Within ML-DFT-r2SCAN, LaNiP in P63/mmc is found to have a shear modulus G of 53 GPa.

rhombohedral La6Zn2NiGe2Pd in R-3m was studied in ML-DFT-r2SCAN, where its shear modulus G equals 23.8 GPa.

Within ML-DFT-r2SCAN, SrCa3Zr3TiO12 in R-3c is found to have a shear modulus G of 93 GPa.

tetragonal Cr4MnV5 in P4/mmm was studied in ML-DFT-r2SCAN, where its shear modulus G equals 70 GPa.

Within ML-DFT-r2SCAN, monoclinic Ga5Mg in C2/m is found to have a shear modulus G of 11.3 GPa.

Sc20Bi10As3P3C2N2 in Cm was studied in ML-DFT-r2SCAN, where its shear modulus G equals 44.8 GPa.

Within ML-DFT-r2SCAN, hexagonal SnTi4PN2 in P-6m2 is found to have a shear modulus G of 103 GPa.

triclinic Ca5GeC2O8I4 in P1 was studied in ML-DFT-r2SCAN, where its shear modulus G equals 13.3 GPa.

cubic CrMg3Se4 in Pm-3m was studied in ML-DFT-PBEsol, where its shear modulus G equals 42.0 GPa.

Hf6OAl in P4/mmm was studied in ML-DFT-r2SCAN, where its shear modulus G equals 64 GPa.

monoclinic Nb8PbO21 in P2/c was studied in ML-DFT-r2SCAN, where its shear modulus G equals 61 GPa.

Zr3PdPt2Al3 in P-62m was studied in ML-DFT-r2SCAN, where its shear modulus G equals 69 GPa.